# Approximate values from a learned model for known or invented materials

When BaAg4Se3 in Pbca, orthorhombic is calculated with ML-r2SCAN, the mean electron mass is 0.17 m_e. We ran ML-HSE06 on N on O's site in Ca3Zn3Te2O12 in Ia-3d (remark: further charges may be stable) and found that its transition level above valence band (+1/0) is 1.3 eV. When the point defect La_Y in YBO2Te in Cmc2_1, orthorhombic is calculated with ML-r²SCAN with HSE06 band edges (remark: further charges may be stable), the transition level above valence band (0/-1) is 2.4 eV. When an AgNi/Al2O3 stack is calculated with ML-r2SCAN (remark: a learned potential made the glass; this method failed a lab check), the effective work function is 4.1 eV.